Surrogate-model predictions

With ML-DFT-r2SCAN, we obtain for Ti migration by the interstitial mechanism in Si3N4 (P63/m) (β-phase, charge 0) a migration barrier of 0.5 eV. Calculations on As migration by the vacancy mechanism in CaF2 (Fm-3m) (fluorite-type, on F's site, paired with a vacancy of F, charge -1) with ML-DFT-r2SCAN yield a migration barrier of 2.28 eV. Calculations on W migration by the interstitial mechanism in ZnSe (F-43m) (zinc-blende, charge +4) with ML-estimated DFT-r2SCAN yield a migration barrier of 1.48 eV. Calculations on Zr migration by the vacancy mechanism in GaN (P63mc) (wurtzite, on Ga's site, paired with a vacancy of Ga, charge -2) with ML-DFT-r2SCAN yield a migration barrier of 2.38 eV. With ML-DFT-r2SCAN, we obtain for V_O-mediated As_O diffusion in monoclinic HfO₂ (#14) (q = -1) a migration barrier of 3.25 eV. Calculations on Co interstitial migration in rutile TiO₂ (#136) (q = +2) with ML-estimated DFT-r2SCAN yield a migration barrier of 0.82 eV. Calculations on Ta interstitial migration in bulk 2H-WSe₂ (#194) (q = 0) with estimated DFT-r2SCAN yield a migration barrier of 1.71 eV. With ML-predicted DFT-r2SCAN, we obtain for V_Al-mediated Ta_Al diffusion in AlAs (q = -2) a migration barrier of 2.03 eV.